β-In0.25Ga1.75O3/β-Al1.5In0.5O3 on β-Al0.5In0.5GaO3(010); an ML model of a dielectric-dependent hybrid with spin–orbit coupling (remark: this method failed a lab check); valence-band offset (β-In0.25Ga1.75O3 minus β-Al1.5In0.5O3) 0.22 eV
β-Al0.75Ga1.25O3/β-Al1.5In0.25Ga0.25O3 on β-Al0.25Ga1.75O3(010); an ML model of a dielectric-dependent hybrid with spin–orbit coupling (remark: this method failed a lab check); valence-band offset (β-Al0.75Ga1.25O3 minus β-Al1.5In0.25Ga0.25O3) 0.22 eV
KTaO3/Ca0.5Pb0.5Hf0.25Ge0.75O3 on LaGaO3(001); an ML model of a dielectric-dependent hybrid with spin–orbit coupling (remark: this method failed a lab check); valence-band offset (KTaO3 minus Ca0.5Pb0.5Hf0.25Ge0.75O3) -1.31 eV
La0.5Bi0.5Lu0.5Y0.5O3/Pb0.5Ba0.5ZrO3 heterojunction, coherently strained to (001)-oriented SrSnO3; an ML model of a dielectric-dependent hybrid with spin–orbit coupling (remark: this method failed a lab check); valence-band offset (La0.5Bi0.5Lu0.5Y0.5O3 minus Ba0.5Pb0.5ZrO3) 0.38 eV
Ca0.5Sr0.5TiO3/AgTaO3 heterojunction, coherently strained to (001)-oriented LaAlO3; an ML model of a dielectric-dependent hybrid with spin–orbit coupling (remark: this method failed a lab check); valence-band offset (Sr0.5Ca0.5TiO3 minus AgTaO3) -0.66 eV
β-Al1.25Ga0.75O3/β-Al0.5In0.25Ga1.25O3 on β-Al0.5Ga1.5O3(010); an ML model of a dielectric-dependent hybrid with spin–orbit coupling (remark: this method failed a lab check); valence-band offset (β-Al1.25Ga0.75O3 minus β-Al0.5In0.25Ga1.25O3) -0.18 eV
β-AlGa0.5In0.5O3/β-Ga0.5Al1.5O3 heterojunction, coherently strained to (010)-oriented β-Al0.5In0.25Ga1.25O3; an ML model of a dielectric-dependent hybrid with spin–orbit coupling (remark: this method failed a lab check); valence-band offset (β-AlIn0.5Ga0.5O3 minus β-Al1.5Ga0.5O3) 0.10 eV
PbTi0.25Sn0.75O3/LaY0.5Sc0.5O3 heterojunction, coherently strained to (001)-oriented SrZrO3; an ML model of a dielectric-dependent hybrid with spin–orbit coupling (remark: this method failed a lab check); valence-band offset (PbSn0.75Ti0.25O3 minus LaSc0.5Y0.5O3) 0.63 eV
Bi0.5Y0.5InO3/LaScO3 heterojunction, coherently strained to (001)-oriented Ba0.5Pb0.5HfO3; an ML model of a dielectric-dependent hybrid with spin–orbit coupling (remark: this method failed a lab check); valence-band offset (Y0.5Bi0.5InO3 minus LaScO3) 0.71 eV
β-Al0.5In0.25Ga1.25O3/β-Al1.5In0.25Ga0.25O3 on β-AlGaO3(001); an ML model of a dielectric-dependent hybrid with spin–orbit coupling (remark: this method failed a lab check); valence-band offset (β-Al0.5In0.25Ga1.25O3 minus β-Al1.5In0.25Ga0.25O3) 0.37 eV
Y0.5Bi0.5Sc0.75Lu0.25O3/KNbO3 heterojunction, coherently strained to (001)-oriented LaScO3; an ML model of a dielectric-dependent hybrid with spin–orbit coupling (remark: this method failed a lab check); valence-band offset (Y0.5Bi0.5Sc0.75Lu0.25O3 minus KNbO3) 0.63 eV
β-Al0.75In0.5Ga0.75O3/β-In0.25Ga1.75O3 on β-Al0.5Ga1.5O3(−201); an ML model of a dielectric-dependent hybrid with spin–orbit coupling (remark: this method failed a lab check); valence-band offset (β-Al0.75In0.5Ga0.75O3 minus β-In0.25Ga1.75O3) 0.17 eV
K0.5Ag0.5Nb0.75Sb0.25O3/KNbO3 heterojunction, coherently strained to (001)-oriented KTaO3; an ML model of a dielectric-dependent hybrid with spin–orbit coupling (remark: this method failed a lab check); valence-band offset (K0.5Ag0.5Nb0.75Sb0.25O3 minus KNbO3) 0.03 eV
KTaO3/AgNbO3 heterojunction, coherently strained to (001)-oriented K0.5Na0.5NbO3; an ML model of a dielectric-dependent hybrid with spin–orbit coupling (remark: this method failed a lab check); valence-band offset (KTaO3 minus AgNbO3) -0.96 eV
LaAl0.25Lu0.75O3/PbHf0.75Ti0.25O3 on KTaO3(001); an ML model of a dielectric-dependent hybrid with spin–orbit coupling (remark: this method failed a lab check); valence-band offset (LaAl0.25Lu0.75O3 minus PbHf0.75Ti0.25O3) -0.36 eV
YScO3/PbHfO3 heterojunction, coherently strained to (001)-oriented NdInO3; an ML model of a dielectric-dependent hybrid with spin–orbit coupling (remark: this method failed a lab check); valence-band offset (YScO3 minus PbHfO3) -0.71 eV